These calculated values have been blurred a little, so none is exact

Al2O3 in R-3c, In hopping via vacancies, corundum, on Al's site, paired with a vacancy of Al, charge -3 by approximate r2SCAN => energy barrier for diffusion (excluding formation) (in all three dimensions) 2.86 eV
polar orthorhombic HfO2, F_O-Mg_Hf complex by approximate HSE06 (remark: the host may rearrange around F_O–Mg_Hf(+2); a lower state of F_O–Mg_Hf(+2) may be missing; the host may rearrange around F_O–Mg_Hf(+1)) => (+2/+1) level measured from the valence band maximum 0.89 eV
3C-SiC, N_C substitutional defect in the first coordination shell of the N-on-C substitution by approximate HSE06 => binding energy in the neutral charge state 0.06 eV
baddeleyite (ZrO2), first-neighbour pair formed by one Nb atom in place of a host Zr atom and a vacant O site by approximate HSE06 => binding energy (positive if they attract) (Nb_Zr(-1) + v_O(0) → Nb_Zr–v_O(-1)) 0.73 eV